hexagonal thorium cobalt boride Th3Co13B2 (P6/mmm)
functional: ML-DFT (r2SCAN)
reflectance (650 nm): 60 %

hexagonal Y2Ho28AgGe10Pt25 (P-6)
functional: ML-DFT (r2SCAN)
reflectance (650 nm): 51 %

V6Ni2N (P21/c)
functional: ML-DFT (r2SCAN)
reflectance (650 nm): 60 %

monoclinic MoTe2S (C2/m)
functional: ML-DFT (r2SCAN)
reflectance (650 nm): 43 %

cubic intermetallic Y4MnGa12 (Im-3m)
functional: ML-DFT (r2SCAN)
reflectance (650 nm): 63 %

tetragonal intermetallic Ca2Ru3PtSn4 (P-4m2)
functional: ML-DFT (r2SCAN)
reflectance (650 nm): 56 %

cubic intermetallic ScPtGaMg (F-43m)
functional: ML-DFT (r2SCAN)
reflectance (650 nm): 61 %

monoclinic intermetallic Ba3Zn15Ni11 (C2/m)
functional: ML-DFT (r2SCAN)
reflectance (650 nm): 61 %

tetragonal intermetallic Mg3Al4Ga3Ni3 (I4/mmm)
functional: ML-DFT (r2SCAN)
reflectance (650 nm): 61 %

monoclinic calcium lutetium zirconium phosphide CaLuZr2P4 (P2/m)
functional: ML-DFT (r2SCAN)
reflectance (650 nm): 37 %

orthorhombic La4AsP2Mn (Cmcm)
functional: ML-r²SCAN+rVV10
reflectance (650 nm): 35 %

Sr2Ti8Be2V3Bi (I4mm)
functional: ML-DFT (r2SCAN)
reflectance (650 nm): 53 %

rhombohedral lanthanum yttrium indium nitride LaY2InN (R-3m)
functional: ML-DFT (r2SCAN)
reflectance (650 nm): 54 %

cubic BrTi2Al20 (Fd-3m)
functional: ML-DFT (r2SCAN)
reflectance (650 nm): 71 %

Hf4Th4Zr3Ge15Pt6 (Cmmm)
functional: ML-DFT (r2SCAN)
reflectance (650 nm): 53 %

tetragonal calcium vanadium aluminum nitride CaVAlN (P4/nmm)
functional: ML-DFT (r2SCAN)
reflectance (650 nm): 51 %

orthorhombic actinium scandium telluride Ac2ScTe (Amm2)
functional: ML-r²SCAN+rVV10
reflectance (650 nm): 54 %

Hf5HgSb3P (P63/mcm)
functional: ML-DFT (r2SCAN)
reflectance (650 nm): 53 %

cubic La3Sc8Mn2Ga4Ni6 (F-43m)
functional: ML-DFT (r2SCAN)
reflectance (650 nm): 54 %

monoclinic magnesium zirconium phosphide MgZr5P6 (C2/m)
functional: ML-DFT (r2SCAN)
reflectance (650 nm): 36 %

orthorhombic intermetallic Mg3AlZn2 (Cmmm)
functional: ML-DFT (r2SCAN)
reflectance (650 nm): 84 %

tetragonal calcium palladium ruthenium silicide Ca2PdRuSi2 (P-4m2)
functional: ML-DFT (r2SCAN)
reflectance (650 nm): 54 %

ZrCuSiSb (P4/nmm)
functional: ML-DFT (r2SCAN)
reflectance (650 nm): 50 %

Zr3Ir2Ag (P4/mmm)
functional: ML-DFT (r2SCAN)
reflectance (650 nm): 63 %